Predictions of a model fitted to DFT for possibly hypothetical materials

| compound | theory | remark | result |
|---|---|---|---|
| KErTe2(10-14) [R-3m] covered by ZrS3(001) [P2_1/m] | ML-r2SCAN+rVV10 with HSE06 band edges | 4f levels left out | valence band lineup (film measured from the substrate) -1.93 eV |
| a-HfO2-GeO2-ZrO2 (19 mol% GeO2 and 13 mol% ZrO2, balance HfO2) | ML-r2SCAN+rVV10 | a learned potential made the glass | modulus of elasticity in tension 133 GPa |